## orthorhombic Y3O4Br(001) surface [Cmcm]
ML-DFT (r2SCAN) results
ionization energy: 6.3 eV

## Cd2InSbS2 [Imm2], (132) surface
ML-DFT (r2SCAN) results
ionization energy: 5.3 eV

## RbZnBP2O8 [P-1], (111) surface
ML-DFT (r2SCAN) results
ionization energy: 6.6 eV

## orthorhombic LiTiRuO4(010) surface [Pnma]
ML-DFT (r2SCAN) results
ionization energy: 4.4 eV

## rhombohedral NaNpSc2CO9(0001) surface [R-3m]
ML-DFT (r2SCAN) results
ionization energy: 5.6 eV

## monoclinic C9H11N3O4(001) surface [P21]
ML-r2SCAN+rVV10 results
ionization energy: 5.7 eV

## NaTlCaF6 [P42nm], (100) surface
ML-DFT (r2SCAN) results
ionization energy: 9.1 eV

## AlF3 [Pm-3m], (110) surface
ML-DFT (r2SCAN) results
ionization energy: 10.2 eV

## monoclinic NaBa4Sc10O18ClF2(100) surface [P21/c]
ML-DFT (r2SCAN) results
ionization energy: 5.8 eV

## La2YTl2O6F3 [P21/c], (100) surface
ML-DFT (r2SCAN) results
ionization energy: 6.3 eV

## hexagonal GaTaN2(20-21) surface [P63/mmc]
ML-DFT (r2SCAN) results
ionization energy: 4.2 eV

## trigonal Zn2ZrGeN4(10-13) surface [P-3m1]
ML-DFT (r2SCAN) results
ionization energy: 4.7 eV

## orthorhombic LiSrCeS3(301) surface [Pnma]
ML-DFT (r2SCAN) results
ionization energy: 3.2 eV

## orthorhombic NiAl2SiO6(010) surface [Pna21]
ML-r2SCAN+U results
ionization energy: 7.1 eV

## SrSe [Fm-3m], (100) surface
ML-r2SCAN+rVV10 results
ionization energy: 4.8 eV

## orthorhombic BaBeS3(100) surface [Cmc21]
ML-DFT (r2SCAN) results
ionization energy: 4.8 eV

## Mg2ScGeN [Pnma], (100) surface
ML-DFT (r2SCAN) results
ionization energy: 2.8 eV

## rhombohedral Gd3CuO6(0001) surface [R-3]
ML-DFT (r2SCAN) results
ionization energy: 5.6 eV

## tetragonal ordered Ba0.5Ca0.5O(001) surface [P4/nmm]
ML-DFT (r2SCAN) results
ionization energy: 3.3 eV

## monoclinic LiAl5O2P4(100) surface [P2/m]
ML-DFT (r2SCAN) results
ionization energy: 5.0 eV

## hexagonal CaO(10-10) surface [P63/mmc]
ML-DFT (r2SCAN) results
ionization energy: 3.8 eV

## BaSr5Fe2Ir2O12 [Amm2], (001) surface
ML-r2SCAN+U results
ionization energy: 2.2 eV

## orthorhombic KGa2TaO6(001) surface [Cmcm]
ML-r2SCAN+rVV10 results
ionization energy: 5.3 eV

## orthorhombic Li2SnSeS2(100) surface [Cmc21]
ML-r2SCAN+rVV10 results
ionization energy: 6.2 eV

## monoclinic AlP3N6(102) surface [P21]
ML-DFT (r2SCAN) results
ionization energy: 6.3 eV

## tetragonal ordered FrNaCdTe0.5S1.5(112) surface [I-4m2]
ML-DFT (r2SCAN) results
ionization energy: 4.0 eV

## tetragonal ordered Mg0.5Cd0.5SiAs2(100) surface [I-4]
ML-r2SCAN+rVV10 results
ionization energy: 5.1 eV

## tetragonal Bi2InO4Br(111) surface [P4/mmm]
ML-DFT (r2SCAN) results
ionization energy: 6.1 eV

## Ca(O2)2 [P-1], (10-1) surface
ML-DFT (r2SCAN) results
ionization energy: 5.3 eV

## monoclinic Cd6P9ICl2(010) surface [C2/c]
ML-DFT (r2SCAN) results
ionization energy: 5.5 eV

## BaInReO6 [P-31c], (2-1-12) surface
ML-DFT (r2SCAN) results
ionization energy: 6.3 eV

## triclinic C15H12N2OS(110) surface [P-1]
ML-r2SCAN+rVV10 results
ionization energy: 5.3 eV